Surrogate-model predictions

Task: estimate the surrogate HSE06 result for Mg substituting for Al adjacent to Y on the Al sublattice in θ-Al2O3.
Answer: binding energy (positive if they attract) (Mg_Al(0) + Y_Al(+1) → Mg_Al–Y_Al(+1)) 0.36 eV

Q: What does ML-predicted HSE06 give for Cl at a Se site paired with a Li_i interstitial in bulk 2H-WSe2?
A: The pair binding energy at total charge +2 is -0.38 eV.

Task: estimate the ML-predicted HSE06 result for substitutional fluorine on the carbon sublattice beside boron replacing a silicon atom in 4H-SiC.
Answer: binding energy (positive if they attract) (Fermi level at the valence band's top) 2.84 eV

Task: estimate the estimated HSE06 result for a nearest-neighbor pair of interstitial Cl and F at a C site in diamond.
Answer: pair binding energy for a Fermi level at the conduction band's bottom 4.96 eV

Task: estimate the ML-predicted HSE06 result for Cd on the Zn site paired with a Na interstitial in B4 ZnO.
Answer: binding energy (positive if they attract) (Cd_Zn(0) + Na_i(+1) → Cd_Zn–Na_i(+1)) 0.11 eV

Q: What does ML-HSE06 give for the Sr_In-Zn_In pair in ZB InP?
A: The complex binding energy, Sr_In(-1) + Zn_In(-1) → Sr_In–Zn_In(-2) is -0.19 eV.

Task: estimate the ML-estimated HSE06 result for a Co_i interstitial beside Ag replacing a Si atom in silicon.
Answer: defect-pair binding energy for Ag_Si(0) + Co_i(+1) → Ag_Si–Co_i(+1) 0.7 eV

Q: What does surrogate HSE06 give for a complex of boron in place of one silicon atom and substitutional selenium on the oxygen sublattice in α-quartz SiO2?
A: The binding energy (positive if they attract) (between neutral defects) is 2.38 eV.

Q: What does ML-predicted HSE06 give for Sn on Ga's site next to interstitial Mn in β-Ga2O3?
A: The binding energy with pair and constituents neutral is -0.03 eV.

Task: estimate the estimated HSE06 result for substitutional Mn on the Al site in the first coordination shell of La on the Al sublattice in wurtzite AlN.
Answer: pair binding energy for a Fermi level at the conduction band's bottom 0.11 eV

Task: estimate the ML-predicted HSE06 result for a P_Hf substitution paired with interstitial F in hafnon, HfSiO4.
Answer: pair binding energy at total charge +1 0.71 eV

Task: estimate the ML-estimated HSE06 result for Be substituting for Hf paired with Mg substituting for Hf in monoclinic HfO2.
Answer: reaction energy gain for Be_Hf(-2) + Mg_Hf(-2) → Be_Hf–Mg_Hf(-4) -0.53 eV

Q: What does estimated HSE06 give for Ag occupying one Zr site as a nearest neighbour of substitutional B on the Hf site in HfZrO4 (Pc) (an ordered alloy)?
A: The pair binding energy (Ag_Zr(-3) + B_Hf(-1) → Ag_Zr–B_Hf(-4)) is 0.23 eV.

Q: What does ML-estimated HSE06 give for Mn on Ga's site next to Y on Ga's site in wurtzite GaN?
A: The defect-pair binding energy for Mn_Ga(+1) + Y_Ga(0) → Mn_Ga–Y_Ga(+1) is 0.26 eV.

Q: What does ML-estimated HSE06 give for P on the Si sublattice and B on the Si sublattice on neighbouring sites in zircon-type ZrSiO4?
A: The energy released by the reaction B_Si(-1) + P_Si(-1) → B_Si–P_Si(-2) is -0.1 eV.

Task: estimate the ML-predicted HSE06 result for the first-neighbour pair formed by the K interstitial and the Be-on-Ce substitution in ceria (CeO2) (Fm-3m).
Answer: binding energy for all-neutral constituents 3.4 eV

Q: What does surrogate HSE06 give for the nearest-neighbour pair of B at a site normally held by Ga and a vacant P site in zinc-blende GaP (F-43m)?
A: The stabilization energy of the pair in B_Ga(0) + v_P(+1) → B_Ga–v_P(+1) is 0.38 eV.

Q: What does ML-predicted HSE06 give for tin on the indium site beside hafnium replacing an indium atom in bixbyite In2O3 (Ia-3)?
A: The binding energy (positive if they attract) (between neutral defects) is -0.34 eV.

Q: What does ML-predicted HSE06 give for the H_i defect immediately neighbouring interstitial N in cubic Y2O3 (Ia-3)?
A: The binding energy evaluated at the conduction band's bottom is -0.6 eV.

Task: estimate the ML-HSE06 result for the Cl_i defect with a single F interstitial as its nearest neighbour in diamond-cubic Ge.
Answer: Fermi-level-dependent binding energy at the valence band's top 0.56 eV

Q: What does surrogate HSE06 give for a nearest-neighbor pair of interstitial Cr and Sb replacing a Si atom in SiGe, ordered as zinc blende (the real alloy is random)?
A: The binding energy (positive if they attract) (Fermi level at the valence band's top) is -0.35 eV.

Task: estimate the ML-predicted HSE06 result for Fe on Zn's site next to Na on Zn's site in zinc-blende ZnS.
Answer: binding energy (positive if they attract) (Fe_Zn(0) + Na_Zn(-1) → Fe_Zn–Na_Zn(-1)) 0.1 eV

Q: What does estimated HSE06 give for S on O's site next to interstitial C in sinoite (Si2N2O)?
A: The binding energy of the +1 complex is 0.57 eV.

Task: estimate the ML-estimated HSE06 result for F occupying one Se site and Mn substituting for Zn on neighbouring sites in zinc-blende ZnSe.
Answer: binding energy (positive if they attract) (F_Se(+1) + Mn_Zn(0) → F_Se–Mn_Zn(+1)) 0.34 eV